These calculated values have been blurred a little, so none is exact

approximate r²SCAN predicts that Mn_i diffusion in silicon nitride (No. 176) (β-phase, net charge 0, unpaired electrons: 3) has a migration barrier along [0 0 1] of 0.02 eV.
approximate r²SCAN predicts that S migration by the interstitial mechanism in HfSiO4 (I41/amd) (zircon-type, charge +2) has a migration barrier along [0 0 1] of 2 eV.
approximate r²SCAN gives He_i diffusion in hafnium oxide (No. 29) (polar orthorhombic, net charge 0) a migration barrier along [0 0 1] of 1.02 eV.
approximate HSE06 gives interstitial vanadium diffusion in gallium phosphide (No. 216) (zinc-blende, doubly positive, unpaired electrons: 3) a 3D migration barrier of 2.44 eV.
approximate r²SCAN gives Ni_i diffusion in cadmium telluride (No. 216) (zinc-blende, singly positive, unpaired electrons: 1) (remark: The search reached its limit of time before it had tried every likely hop, so a lower path is likelier than usual) a 3D migration barrier of 0.55 eV.
approximate r²SCAN gives Ge_i diffusion in cuprous oxide (No. 224) (cuprite, net charge 0) (remark: The lowest form's or the saddle's largest moves, in the smaller cell and then in HSE06, add up to over 0.8 Å, so HSE06's value is less sure) a 3D migration barrier of 0.42 eV.
approximate r²SCAN gives He_i diffusion in ordered Hf0.5Zr0.5O2 (No. 7) (ordered ferroelectric, net charge 0) a migration barrier in the (0 1 0) plane of 1.08 eV.
approximate r²SCAN gives C_i diffusion in yttrium fluoride (No. 62) (orthorhombic, net charge +4) a migration barrier along [0 1 0] of 1.8 eV.